BaMg3O4 (P2_1/m), (110) facet, from the bulk band edges | ML-r2SCAN | ionization potential 4.1 eV
Ca5V4O15 (P-3c1), (0001) facet, from the bulk band edges | ML-HSE06 | ionization potential 6.7 eV
Ba4In4NiAu3S12 (C222_1), (100) facet, from the bulk band edges | ML-HSE06 | ionization potential 5.3 eV
CsCuSiS4 (I4/mcm), (110) facet, from the bulk band edges | ML-HSE06 | ionization potential 5.1 eV
BaZn2Au2ClF11 (P-1), (100) facet, from the bulk band edges | ML-HSE06 | ionization potential 9.1 eV
SrZrF6 (Cmme), (001) surface, from the bulk band edges | ML-HSE06 | ionization potential 10.6 eV
TlMgAsSe3 (Cmce), (111) facet, from the bulk band edges | ML-HSE06 | ionization potential 5.2 eV
CaSO4 (Cmcm), (100) surface, from the bulk band edges | ML-r2SCAN | ionization potential 8.0 eV
K2BeSiSe4 (Fddd), (103) facet, from the bulk band edges | ML-HSE06 | ionization potential 5.3 eV
Sr5V4B2O18 (P-1), (001) facet, from the bulk band edges | ML-r2SCAN | ionization potential 6.7 eV
LiZnAsS3 (Cmce), (001) surface, from the bulk band edges | ML-HSE06 | ionization potential 5.9 eV
BeAl2SiN4 (C2), (20-1) facet, from the bulk band edges | ML-HSE06 | ionization potential 7.2 eV
Sr3Zr2O7 (I4/mmm), (105) facet, from the bulk band edges | ML-HSE06 | ionization potential 5.7 eV
PbCeF6 (P2/c), (010) facet, from the bulk band edges | ML-r2SCAN | ionization potential 8.1 eV
Ba5Se4O (Immm), (105) facet, from the bulk band edges | ML-HSE06 | ionization potential 4.6 eV
RbSr2BiO5 (Immm), (101) facet, from the bulk band edges | ML-r2SCAN | ionization potential 4.3 eV
Ba6TeS5 (C2/m), (312) facet, from the bulk band edges | ML-r2SCAN | ionization potential 4.5 eV
V2O5 (divanadium pentoxide) (C2/c), (24-1) facet, from the bulk band edges | ML-r2SCAN | ionization potential 8.1 eV
KCaAsO4 (Cmcm), (010) facet, from the bulk band edges | ML-HSE06 | ionization potential 6.5 eV
MgBeCd2S4 (C2), (20-1) facet, from the bulk band edges | ML-r2SCAN+rVV10 | ionization potential 6.5 eV
NaCaUCl6 (P-31c), (2-1-14) facet, from the bulk band edges | ML-HSE06 | ionization potential 5.6 eV
Cs2PtCl4 (P4/mmm), (100) surface, from the bulk band edges | ML-HSE06 | ionization potential 5.1 eV
InBiS3 (Pnma), (110) facet, from the bulk band edges | ML-r2SCAN+rVV10 | ionization potential 6.3 eV
BaV2Ag2SnS6 (I222), (001) facet, from the bulk band edges | ML-r2SCAN+rVV10 | ionization potential 4.8 eV
C2H6Cl3O2Ta (P-1), (01-1) facet, from the bulk band edges | ML-r2SCAN | ionization potential 7.3 eV
AsO2 (C2/c), (11-1) surface, from the bulk band edges | ML-r2SCAN | ionization potential 7.3 eV
Cs3FeBr5 (I4/mcm), (100) surface, from the bulk band edges | ML-HSE06 | ionization potential 5.7 eV
CsSCN (caesium thiocyanate) (Pnma), (010) facet, from the bulk band edges | ML-r2SCAN+rVV10 | ionization potential 5.6 eV
CaZnTe2 (I-42d), (100) facet, from the bulk band edges | ML-r2SCAN+rVV10 | ionization potential 5.6 eV
Y2Ge2O7 (P-1), (01-1) surface, from the bulk band edges | ML-HSE06 | ionization potential 8.2 eV
Lu2RuO5 (P2_12_12_1), (001) facet, from the bulk band edges | ML-r2SCAN+U | ionization potential 5.1 eV
K4Ge2Se5 (Pmma), (013) facet, from the bulk band edges | ML-HSE06 | ionization potential 4.6 eV